YPd2Cu (space group P4/mmm, no. 123)
functional: ML-DFT (r2SCAN)
smallest principal Drude plasma energy ħω_p: 3.23 eV

Y2AlIr4Sn3 (space group R-3m, no. 166)
functional: ML-DFT (r2SCAN)
smallest principal Drude plasma energy ħω_p: 2.98 eV

Mg3Au8In2 (space group Cmmm, no. 65)
functional: ML-DFT (r2SCAN)
smallest principal Drude plasma energy ħω_p: 6.01 eV

Y4Ta4Sn2Sb3Te7 (space group P1, no. 1)
functional: ML-r2SCAN+rVV10
smallest principal Drude plasma energy ħω_p: 0.75 eV

Sc5In12Ir (space group Cmcm, no. 63)
functional: ML-DFT (r2SCAN)
smallest principal Drude plasma energy ħω_p: 2.89 eV

La5AlGe7P2 (space group P4/nmm, no. 129)
functional: ML-DFT (r2SCAN)
smallest principal Drude plasma energy ħω_p: 1.53 eV

Sc2Rh3Zn4 (space group Fmmm, no. 69)
functional: ML-DFT (r2SCAN)
smallest principal Drude plasma energy ħω_p: 3.34 eV

BaPd3Sn2 (space group P6/mmm, no. 191)
functional: ML-DFT (r2SCAN)
smallest principal Drude plasma energy ħω_p: 3.63 eV

Sc2Co2Al (space group Cmmm, no. 65)
functional: ML-DFT (r2SCAN)
smallest principal Drude plasma energy ħω_p: 2.41 eV

La4Y2Ge (space group I-42d)
functional: ML-DFT (r2SCAN)
smallest principal Drude plasma energy ħω_p: 1.40 eV

MgFe3Pd6Pt5 (space group P63/mmc)
functional: ML-DFT (r2SCAN)
smallest principal Drude plasma energy ħω_p: 3.35 eV

Ca2YCo3 (space group R-3m, no. 166)
functional: ML-DFT (r2SCAN)
smallest principal Drude plasma energy ħω_p: 1.98 eV

ScW6Co (space group Amm2)
functional: ML-DFT (r2SCAN)
smallest principal Drude plasma energy ħω_p: 3.32 eV

Ca3Rh7Cu2 (space group P63/mcm, no. 193)
functional: ML-DFT (r2SCAN)
smallest principal Drude plasma energy ħω_p: 2.58 eV

BaCa4Te5P2Se (space group R-3m, no. 166)
functional: ML-r2SCAN+rVV10
smallest principal Drude plasma energy ħω_p: 0.17 eV

La3Al5 (space group Fddd, no. 70)
functional: ML-DFT (r2SCAN)
smallest principal Drude plasma energy ħω_p: 1.86 eV